Surrogate-model predictions

- zinc-blende GaAs (F-43m), Sn on Ga's site next to W on Ga's site: ML-predicted HSE06 pairing energy (neutral pair from neutral constituents, energy cost of separating the pair) 0.37 eV
- alpha-quartz SiO2 (P3_221), Mg_Si–Fe_i complex: ML-estimated HSE06 pairing energy (p-type limit, E_F = E_v, energy cost of separating the pair) 1.48 eV
- C (Fd-3m), N on C's site next to interstitial Na: estimated HSE06 pairing energy (N_C^{-} + Na_i^{+} -> (N_C-Na_i)^{0}, energy cost of separating the pair) 2.7 eV
- polar orthorhombic HfO2 (Pca2_1), F_O–La_Hf complex: ML-predicted HSE06 pairing energy (F_O^{-} + La_Hf^{-} -> (F_O-La_Hf)^{2-}, energy cost of separating the pair) 0.48 eV
- beta-Ga2O3, Al_Ga–La_Ga complex: ML-predicted HSE06 pairing energy (Al_Ga^{0} + La_Ga^{+} -> (Al_Ga-La_Ga)^{+}, energy cost of separating the pair) 0.11 eV
- GaN, Ag_Ga–Li_i complex: ML-predicted HSE06 pairing energy (Ag_Ga^{0} + Li_i^{+} -> (Ag_Ga-Li_i)^{+}, energy cost of separating the pair) 0.38 eV
- ZnO, As_Zn–Cl_O complex: ML-estimated HSE06 pairing energy (As_Zn^{3+} + Cl_O^{+} -> (As_Zn-Cl_O)^{4+}, energy cost of separating the pair) -1.78 eV
- 3C-SiC (F-43m), Cl on C's site next to a vacancy of Si: ML-estimated HSE06 pairing energy (Cl_C^{2+} + Vac_Si^{-} -> (Cl_C-Vac_Si)^{+}, energy cost of separating the pair) 4.91 eV
- Si, H_i–Ni_i complex: surrogate HSE06 pairing energy (H_i^{+} + Ni_i^{0} -> (H_i-Ni_i)^{+}, energy cost of separating the pair) 0.26 eV
- monoclinic ZrO2 (P21/c), Sc on Zr's site next to interstitial Ni: ML-predicted HSE06 pairing energy (Sc_Zr^{-} + Ni_i^{0} -> (Sc_Zr-Ni_i)^{-}, energy cost of separating the pair) 0.31 eV
- AlN, Li_Al–Mn_i complex: ML-HSE06 pairing energy (Li_Al^{2-} + Mn_i^{2+} -> (Li_Al-Mn_i)^{0}, energy cost of separating the pair) 3.49 eV
- alpha-quartz GeO2 (P3121), interstitial Be next to interstitial N: ML-predicted HSE06 pairing energy (Be_i^{0} + N_i^{-} -> (Be_i-N_i)^{-}, energy cost of separating the pair) 2.83 eV